Output of a DFT surrogate.

Crystal, Symmetry, System, Method, Remark, Result
orthorhombic ZnNa2Br4, Pnma, calculated at 300 K, ML-r2SCAN+rVV10, -, lattice thermal conductivity without isotope scattering 0.70 W/(m K)
tetragonal Ir2MoMg, I4/mmm, -, "ML-r2SCAN, quasi-harmonic to first order", -, r²SCAN orientation-averaged coefficient of linear thermal expansion at 300 K 8.2 ×10⁻⁶ K⁻¹
Al, -, Ti in dilute solid solution, ML-DFT-r2SCAN, -, solution enthalpy referenced to the pure solute element -1.15 eV
amorphous B68Mg22Si10 oxide, -, -, ML-DFT-r2SCAN, a learned potential made the glass, dielectric constant κ (static) 4.89
tetragonal Co3MnSr6O14, I4/m, -, ML-r2SCAN+U, -, me* 1.57 m0
"CaHfO3/AgTaO3 heterojunction, coherently strained to (001)-oriented AgTaO3", -, -, an ML model of a dielectric-dependent hybrid + SOC, this method failed a lab check, barrier height for electrons going from CaHfO3 to AgTaO3 -2.49 eV
(Y2O3)0.315(La2O3)0.26(SiO2)0.331(TiO2)0.094 glass, -, -, ML-DFT-r2SCAN, a learned potential made the glass, energy of formation per atom -3.47 eV atom⁻¹
Fe(110) on YF3(010) (β-YF3 structure), -, -, ML-r2SCAN+rVV10, this method failed a lab check, work of interfacial separation per unit area 0.56 J m⁻²
triclinic Co4K3P4, P1, -, ML-DFT-r2SCAN, -, shear modulus 27.7 GPa
H-terminated diamond(110)/LaZn4 interface, -, -, ML-DFT-r2SCAN, -, interfacial energy γ 0.06 J m⁻²
monoclinic AlFeCa2O6, P21/c, -, ML-r2SCAN+U and HSE06, -, εs 23.9
tetragonal InNb6Si, P-4, -, ML-DFT-r2SCAN, -, estimated bandgap 0.00 eV